Calculated results with some random noise added

{"compound": "hexagonal La2O3", "space_group": "P-3m1", "system": "substitutional Ge on the La site (Ge_La)", "method": "approximate HSE06", "(-/+) thermodynamic transition level above the valence band edge [eV]": 2.95}
{"compound": "c-Si", "system": "complex of substitutional B and substitutional P (B_Si–P_Si)", "method": "approximate HSE06", "Eb (energy cost of separating the pair) for (B_Si–P_Si)⁰ formed from B_Si⁻ + P_Si⁺ [eV]": 0.23}
{"compound": "tungstenite (WS2)", "space_group": "P63/mmc", "system": "complex of substitutional C on the S site and a vacancy on the W sublattice (C_S–V_W)", "method": "approximate HSE06", "remark": "v_W(-3) may not be converged", "Eb (energy cost of separating the pair) for EF at the CBM [eV]": -0.27}
{"compound": "Al2O3", "space_group": "C2/m", "system": "Ca migration by the vacancy mechanism, θ-phase, on Al's site, paired with a vacancy of Al, charge -4", "method": "approximate r2SCAN", "remark": "r2SCAN's barrier changed by +0.33 eV from the smaller supercell to the larger, so it may not be converged in the cell's size", "migration energy barrier along the [0 1 0] direction [eV]": 2.63}
{"compound": "4H-SiC", "system": "complex of substitutional As on the Si site and substitutional N on the C site (As_Si–N_C)", "method": "approximate HSE06", "Eb (energy cost of separating the pair) for neutral defects [eV]": 1.53}
{"compound": "alpha-quartz SiO2", "system": "complex of substitutional F on the O site and interstitial H (F_O–H_i)", "method": "approximate HSE06", "Eb (energy cost of separating the pair) for EF at the VBM [eV]": -0.66}
{"compound": "rutile TiO2", "system": "interstitial Co (Co_i) diffusion, q = +3", "method": "approximate r2SCAN", "remark": "1 of the search's elastic bands or relaxations gave no result, which could hide a lower path; The test that the top is a first-order saddle didn't settle; At the highest saddle the closed shell isn't the lowest electronic state; If the spin changes on the way, to 2 unpaired electrons, the barrier in r2SCAN could be as low as 1.09 eV; If the spin changes on the way, to 2 unpaired electrons, the barrier in HSE06 could be as low as 0.88 eV; If the spin changes on the way, to 4 unpaired electrons, the barrier in r2SCAN in the smaller cell could be as low as 1.37 eV", "migration energy barrier along the [0 0 1] direction [eV]": 2.08}
{"compound": "cubic Y2O3", "system": "complex of substitutional N on the O site and a vacancy on the O sublattice (N_O–V_O)", "method": "approximate HSE06", "(-/0) thermodynamic transition level below the conduction band edge [eV]": 0.71}
{"compound": "bixbyite In2O3", "space_group": "Ia-3", "system": "Mo on In's site next to interstitial F", "method": "approximate HSE06", "remark": "F_i can rearrange into a lower defect", "Eb (energy cost of separating the pair) for (Mo_In–F_i)⁰ formed from Mo_In⁺ + F_i⁻ [eV]": 1.04}
{"compound": "wurtzite AlN", "space_group": "P63mc", "system": "complex of substitutional Y on the Al site and a N interstitial (Y_Al–N_i)", "method": "approximate HSE06", "(3-/-) thermodynamic transition level above the valence band edge [eV]": 4.94}
{"compound": "molybdenite (MoS2)", "space_group": "P63/mmc", "system": "complex of substitutional W on the Mo site and a vacancy on the Mo sublattice (W_Mo–V_Mo)", "method": "approximate HSE06", "(-/0) thermodynamic transition level above the valence band edge [eV]": 0.34}
{"compound": "Ga1 In1 O4 Zn1", "space_group": "P2/m", "system": "complex of substitutional N on the O site and antisite Zn on the Ga sublattice (N_O–Zn_Ga), an ordered alloy", "method": "approximate HSE06", "remark": "the host may rearrange around N_O–Zn_Ga(+4); N_O–Zn_Ga(+4) may not be converged; N_O–Zn_Ga(+3) may not be converged", "(3+/4+) thermodynamic transition level above the valence band edge [eV]": 0.49}
{"compound": "monoclinic ZrO2", "system": "complex of substitutional Mg on the Zr site and substitutional Nb on the Zr site (Mg_Zr–Nb_Zr)", "method": "approximate HSE06", "(3-/2-) thermodynamic transition level above the valence band edge [eV]": 4.53}
{"compound": "zinc-blende InP", "system": "complex of substitutional Mg on the In site and substitutional Se on the P site (Mg_In–Se_P)", "method": "approximate HSE06", "Eb (energy cost of separating the pair) for neutral defects [eV]": 1.6}
{"compound": "monoclinic HfO2", "space_group": "P21/c", "system": "complex of substitutional Al on the Hf site and substitutional La on the Hf site (Al_Hf–La_Hf)", "method": "approximate HSE06", "Eb (energy cost of separating the pair) for (Al_Hf–La_Hf)²⁻ formed from Al_Hf⁻ + La_Hf⁻ [eV]": 0.72}
{"compound": "Hf1 O4 Zr1", "space_group": "Pc", "system": "substitutional Ti on the Hf site (Ti_Hf), an ordered alloy", "method": "approximate HSE06", "remark": "the host may rearrange around Ti_Hf(+2)", "(+/2+) thermodynamic transition level above the valence band edge [eV]": 0.7}